Machine-learning estimates, not calculations

## 3C-SiC [F-43m], B on Si's site next to Be on C's site
surrogate HSE06 results
remark: shallow levels aren't counted
charge-state transition level (-/2-) referenced to the VBM: 1.89 eV

## HfO2 [Pca21], B on Hf's site next to F on O's site
surrogate HSE06 results
remark: shallow levels aren't counted
charge-state transition level (0/2-) under the CBM: 0.87 eV

## wurtzite GaN, Ni–Cu complex (NiGa–CuGa)
estimated HSE06 results
remark: shallow levels aren't counted
charge-state transition level (0/-) referenced to the VBM: 0.77 eV